crystal & symmetry & case & method & remark & result \\
\hline
NH$_4$InI$_3$ (101) & Pmm2 & - & ML-DFT (r2SCAN) & - & surface energy 0.06 J m-2 \\
MgSb$_2$O$_6$ (magnesium antimonate) & Pbca & - & ML-PBEsol+U & - & optical dielectric constant 4.05 \\
Al7GaGe3SbS7 & P-1 & - & ML-hybrid DFT (HSE06) & - & predicted band gap E$_g$ 1.15 eV \\
InAuCl$_4$ & I$\bar{4}$ & - & ML-hybrid DFT (HSE06) & - & predicted band gap E$_g$ 2.91 eV \\
Ca2SnO4 & P21/m & - & ML-DFT (r2SCAN) & - & effective mass of a hole (m*$_h$) 2.49 m0 \\
NaTaO$_3$/KTaO$_3$ heterojunction on CaZrO$_3$(001) & - & - & an ML model of a dielectric-dependent hybrid with spin–orbit coupling & this method failed a lab check & conduction band offset (KTaO$_3$ relative to NaTaO$_3$) -0.34 eV \\
ZrBa$_6$O$_8$ & Fm$\bar{3}$m & - & ML-DFT (r2SCAN) & - & effective mass of a hole (m*$_h$) 1.58 m0 \\
C$_{12}$H$_{14}$N$_6$O & Cc & - & ML-DFT (r2SCAN) & - & electron effective mass m* 7.1 m0 \\
Nb(110) on TaN(110) (rock salt structure) & - & - & ML-r2SCAN+rVV10 & this method failed a lab check & work of interfacial separation per unit area 4.41 J m-2 \\
La$_2$Pd$_2$O$_5$(110)/KAgO(110) heterointerface & - & - & ML-r2SCAN+rVV10 with HSE06 band edges & - & valence band offset (La$_2$Pd$_2$O$_5$ relative to KAgO) 0.64 eV \\
Cu$_3$CaO$_4$ & Pm$\bar{3}$n & - & ML-DFT (r2SCAN) & without LO-TO splitting & highest-frequency Γ mode without LO–TO splitting 564 cm^-1 \\
1L HfSe$_2$ contacted by NiAl(110) & - & - & ML-r2SCAN+rVV10 & - & unrelaxed separation energy per unit area 0.50 J m-2 \\
K4FeTe3 & Cc & K vacancy & ML-hybrid DFT (HSE06) & further charges may be stable & (−1/0) charge transition level above the VBM 0.66 eV \\
Ba$_2$SrAg$_2$Ge$_5$Pt$_4$ & P$\bar{3}$m1 & - & ML-DFT (r2SCAN) & - & predicted band gap E$_g$ 0.00 eV \\
Li$_2$MgGeSe$_4$ & I$\bar{4}$2m & - & ML-r2SCAN+rVV10 & - & predicted band gap E$_g$ 2.19 eV \\
amorphous Al45Ga38Ge17 oxide & - & - & ML-r2SCAN+rVV10 & a learned potential made the glass & density 4.23 g/cm³ \\
Ba2InGaO5 & P63/mmc & Ba migration by the interstitial mechanism, charge: 2, path: the easiest & ML-r2SCAN on a learned potential's paths & - & migration energy ΔE$_m$ 0.54 eV \\
amorphous SiO$_2$/HfO$_2$ with a dipole layer of Nd oxide & - & - & ML-DFT (r2SCAN) & a learned potential made the glass; this method failed a lab check; the HfO2 is largely crystalline & shift in threshold voltage -0.574 V \\
PtGe/InAlP$_2$(110) interface & - & - & ML-DFT (r2SCAN) & - & interfacial energy 0.60 J m-2 \\
CaZrS3 & Pnma & - & an ML model of an optimally tuned hybrid with spin-orbit coupling & - & predicted band gap E$_g$ 2.17 eV \\
NdTe(100)/SiC$_2$N$_4$(100) interface & - & - & ML-r2SCAN+rVV10 with HSE06 band edges & this method failed a lab check; 4f levels left out & φ$_{Bn}$ 2.43 eV \\
GaHf$_2$N (0001) & P6$_3$/mmc & - & ML-BEEF-vdW, on RPBE's structures & - & E$_{ads}$(N) from BEEF-vdW -2.81 eV \\
In0.5625Ga0.4375As/Al0.1875Ga0.8125As0.5625Sb0.4375 on GaAs(001) & - & - & ML-HSE06 with spin–orbit coupling & this method failed a lab check & conduction band offset (Al$_{0.1875}$Ga$_{0.8125}$As$_{0.5625}$Sb$_{0.4375}$ relative to In$_{0.5625}$Ga$_{0.4375}$As) 0.69 eV \\
Fe3CoSn2F15 & C2 & - & ML-r2SCAN+U & - & E$_f$ -2.51 eV/atom \\